Throughout this document, values are a machine-learned model's estimates of what the named functional would produce, not calculations or measurements. Some random noise has been added.

System: the nearest-neighbour configuration of a vacancy left by a missing Mo atom and a single cobalt atom replacing Mo in MoSe₂ monolayer; functional: ML-predicted DFT-HSE06; binding energy (separated minus paired, all defects neutral): 1.2 eV.
The table lists the ML-predicted DFT-HSE06 association energy (positive if bound) for neutral pair from neutral constituents for a V_Hf-Naᵢ pair in tetragonal hafnium orthosilicate (I4₁/amd) as 8.83 eV.
The pairing energy for neutral pair from neutral constituents (> 0 is attractive) obtained with ML-predicted DFT-HSE06 for P on N's site next to Si on Ga's site in wurtzite GaN (P63mc) is 0.9 eV.
Result for the Auᵢ-Sᵢ associate in o-HfO₂ (Pca2₁, #29), ML-predicted DFT-HSE06 level, pairing energy (neutral defects, positive = bound): about 1.9 eV.
We consider a boron–chromium defect pair (B_Al–Cr_i) in zinc-blende AlAs, for which the ML-predicted DFT-HSE06 complex binding energy (neutral defects, positive = bound) is about 0.7 eV.
The table lists the ML-predicted DFT-HSE06 binding energy (positive if they attract) (between neutral defects) for a complex of a Hf interstitial defect and a Sc interstitial defect in ZnO (zinc oxide) as -0.5 eV.
